Machine-learning estimates, not calculations

[estimated r²SCAN+rVV10] Fd-3m YPt2(110) on Pm-3m PrHg(110): W_sep = 2.82 J m⁻²
[estimated r²SCAN+rVV10] tetragonal Zr3Te (110) on an orthorhombic LaRhO3 (001) substrate (remark: this method failed a lab check: work of separation): W_sep = 5.66 J m⁻²
[estimated r²SCAN+rVV10] orthorhombic SrSn (010) on a hexagonal BaAgP (0001) substrate (remark: this method failed a lab check: work of separation): W_sep = 0.46 J m⁻²
[estimated r²SCAN+rVV10] cubic CdS (110) on a cubic LiAlSi (110) substrate: W_sep = 1.63 J m⁻²
[estimated r²SCAN+rVV10] CuZn (110)/RuSi (110) (remark: this method has passed no lab check, and failed one on pairs that react): W_sep = 3.05 J m⁻²
[estimated r²SCAN+rVV10] cubic ZrOS (100) on a rhombohedral CuCrO2 (1-102) substrate: W_sep = 1.49 J m⁻²
[estimated r²SCAN+rVV10] monoclinic MoO2 (100) on a trigonal ZrS2 (0001) substrate (remark: this method failed a lab check: work of separation): W_sep = 0.53 J m⁻²
[estimated r²SCAN+rVV10] cubic Pd3Sn (100) on a tetragonal PaAs2 (001) substrate: W_sep = 3.06 J m⁻²